Values estimated by a neural network for real and hypothetical materials:

ML-HSE06 predicts that ScInMo3O12 (space group R3) has an estimated electronic band gap of 5.18 eV. ML-HSE06+D3 predicts that B$_{17}$SbN$_{18}$ (space group No. 156) has an estimated electronic band gap of 2.87 eV. ML-HSE06 gives FrTlPoSeO$_{7}$ (space group No. 2) an estimated electronic band gap of 3.01 eV. ML-HSE06 gives Sc4InN5 (space group I4/m) an estimated electronic band gap of 1.87 eV. ML-HSE06 predicts that C$_{18}$H$_{48}$GeSi$_{3}$Te (space group No. 146) has an estimated electronic band gap of 4.83 eV. ML-evGW0 predicts that AlCo$_{3}$AgSb$_{3}$Te$_{4}$S$_{4}$ (space group No. 9) has an estimated electronic band gap of 0.87 eV. ML-HSE06 predicts that C$_{14}$H$_{12}$I$_{4}$Pb (space group No. 15) has an estimated electronic band gap of 2.65 eV. ML-HSE06 predicts that Ag$_{4}$Bi$_{14}$Te$_{15}$Se$_{9}$ (space group No. 14) has an estimated electronic band gap of 0.55 eV. ML-HSE06 gives Rb5SnF4 (space group I-4) an estimated electronic band gap of 2.52 eV. ML-G0W0 with spin-orbit coupling predicts that Mg$_{4}$Be$_{2}$Cd$_{4}$Te$_{5}$Se$_{5}$ (space group No. 186) has an estimated electronic band gap of 2.38 eV. ML-HSE06 predicts that LiMn$_{2}$P$_{7}$ (space group No. 11) has an estimated electronic band gap of 0.50 eV. ML-HSE06 predicts that Hf$_{3}$SnS$_{8}$ (space group No. 164) has an estimated electronic band gap of 1.33 eV. ML-HSE06 predicts that CoSbF$_{6}$ (space group No. 176) has an estimated electronic band gap of 3.47 eV. ML-DD-r²SCANH with spin-orbit coupling predicts that Li2MgPSe4 (space group I-4) has an estimated electronic band gap of 2.77 eV. ML-HSE06 predicts that SrFe$_{11}$O$_{18}$ (space group No. 1) has an estimated electronic band gap of 1.14 eV. ML-HSE06 predicts that Ca$_{3}$Sr$_{3}$Sb$_{2}$N$_{2}$ (space group No. 166) has an estimated electronic band gap of 1.33 eV. ML-DD-r²SCANH with spin-orbit coupling predicts that RbCoAs8RhS6 (space group P21/m) has an estimated electronic band gap of 1.57 eV. an ML model of an optimally tuned hybrid with spin-orbit coupling predicts that Be$_{2}$HgGe$_{2}$Se$_{3}$S$_{2}$ (space group No. 148) has an estimated electronic band gap of 1.98 eV. ML-HSE06 predicts that Y$_{3}$PS$_{2}$ (space group No. 189) has an estimated electronic band gap of 0.00 eV. ML-HSE06 gives Ag$_{2}$Mg$_{6}$(CO$_{3}$)$_{7}$ (space group No. 147) an estimated electronic band gap of 5.03 eV. ML-HSE06 gives LiZn$_{2}$AlSe$_{4}$ (space group No. 156) an estimated electronic band gap of 1.84 eV. ML-HSE06 predicts that MnPTe$_{4}$ (space group No. 12) has an estimated electronic band gap of 0.00 eV. ML-HSE06 predicts that Na$_{3}$LiNp$_{2}$Ti$_{9}$Se$_{27}$ (space group No. 166) has an estimated electronic band gap of 0.00 eV. ML-HSE06 gives Rb2KBiBr6 (space group P21/c) an estimated electronic band gap of 4.44 eV. ML-HSE06 gives AgCuPtF6 (space group P42nm) an estimated electronic band gap of 1.22 eV. ML-HSE06 predicts that SrNiPaS$_{3}$ (space group No. 42) has an estimated electronic band gap of 0.26 eV. ML-HSE06 predicts that Sr$_{5}$Pb$_{4}$ (space group No. 62) has an estimated electronic band gap of 0.00 eV. ML-HSE06 predicts that C$_{13}$H$_{9}$BF$_{2}$N$_{2}$S (space group No. 9) has an estimated electronic band gap of 2.38 eV. ML-HSE06 gives PrSmS$_{3}$ (space group No. 62) (remark: 4f levels left out) an estimated electronic band gap of 1.45 eV. ML-G0W0 with spin-orbit coupling gives Cs$_{2}$Pt$_{2}$O$_{3}$ (space group No. 166) an estimated electronic band gap of 2.63 eV. ML-HSE06 gives Li$_{6}$GeO$_{4}$Br$_{2}$ (space group No. 216) an estimated electronic band gap of 5.77 eV. ML-DD-r²SCANH with spin-orbit coupling gives Ca$_{5}$Ta$_{2}$Pd$_{2}$O$_{14}$ (space group No. 146) an estimated electronic band gap of 3.40 eV.